Machine-learning estimates, not calculations

ferroelectric orthorhombic HfO2, Hf monovacancy immediately neighbouring the K_i defect
functional: ML-HSE06
energy gain upon v_Hf(-4) + K_i(+1) → v_Hf–K_i(-3): 2.89 eV

4H-SiC, single Cl atom replacing C as a nearest neighbour of the Zn-on-Si substitution
functional: surrogate HSE06
remark: shallow levels aren't counted
+1/0 thermodynamic level (from VBM): 2.46 eV

wurtzite GaN, first-neighbour pair formed by the Na interstitial and the N_i defect
functional: ML-predicted HSE06
binding energy (positive if they attract) (N_i(+1) + Na_i(+1) → N_i–Na_i(+2)): -0.38 eV